Estimates for ideal, clean interfaces

According to estimated r2SCAN+rVV10, K(110) bonded to Ta-terminated ε-TaN-type TaN(0001) (remark: this method has passed no lab check, and failed one on pairs that react) has a work of separation (WoS) of 1.67 J m⁻².

At the estimated r2SCAN+rVV10 level, P63/mmc NiAs(10-11) on Cmc21 Al4CO4(010) (remark: this method failed a lab check: work of separation) shows a work of interfacial separation of 0.95 J m⁻².

At the estimated r2SCAN+rVV10 level, cubic La(111) on cubic CoAl(110) shows a work of interfacial separation of 2.91 J m⁻².

At the estimated r2SCAN+rVV10 level, Pb(111) bonded to Ta$_{2}$O$_{5}$(100) (remark: this method failed a lab check: a work of adhesion's change between two substrates) shows a work of separation (WoS) of 0.41 J m⁻².

At the estimated r2SCAN+rVV10 level, hexagonal NbAu$_{2}$(10$\bar{1}$0) on hexagonal Sr(10$\bar{1}$0) shows a work of interfacial separation of 2.66 J m⁻².

At the estimated r2SCAN+rVV10 level, cubic LaRh$_{2}$(100) on cubic TiRu(110) shows a work of interfacial separation of 3.71 J m⁻².

According to estimated r2SCAN+rVV10, trigonal SnSe$_{2}$(0001) on zircon-type HfSiO$_{4}$(101) has a work of interfacial separation of 0.5 J m⁻².

At the estimated r2SCAN+rVV10 level, P6/mmm YSi2(10-10) on Im-3 IrP3(100) (remark: this method failed a lab check: work of separation) shows a work of interfacial separation of 2.02 J m⁻².

At the estimated r2SCAN+rVV10 level, C2/m TaTe2(20-1) on C2/m Ni3Sn4(100) shows a work of interfacial separation of 1.41 J m⁻².

At the estimated r2SCAN+rVV10 level, Re(0001) on NaF(110) (rock salt structure) (remark: this method failed a lab check: a work of adhesion's change between two substrates) shows a work of separation (WoS) of 0.54 J m⁻².

At the estimated r2SCAN+rVV10 level, cubic GaSb(110) on skutterudite CoSb$_{3}$(110) shows a work of interfacial separation of 1.25 J m⁻².

According to estimated r2SCAN+rVV10, Cu$_{3}$Au(111) bonded to brookite-type TiO$_{2}$(001) (remark: this method failed a lab check: a work of adhesion's change between two substrates) has a work of separation (WoS) of 1.03 J m⁻².

At the estimated r2SCAN+rVV10 level, Cmcm Nb2B3(010) on P-6m2 WC(10-10) shows a work of interfacial separation of 5.01 J m⁻².

At the estimated r2SCAN+rVV10 level, cubic La(100) on rock-salt NdN(100) (remark: this method failed a lab check: work of separation) shows a work of interfacial separation of 1.81 J m⁻².

At the estimated r2SCAN+rVV10 level, WC-type MoP(10$\bar{1}$1) on tetragonal Ti$_{5}$Te$_{4}$(100) shows a work of interfacial separation of 1.34 J m⁻².

According to estimated r2SCAN+rVV10, CuPd(110) bonded to ReB$_{2}$(10$\bar{1}$0) (remark: this method has passed no lab check, and failed one on pairs that react) has a work of separation (WoS) of 4.27 J m⁻².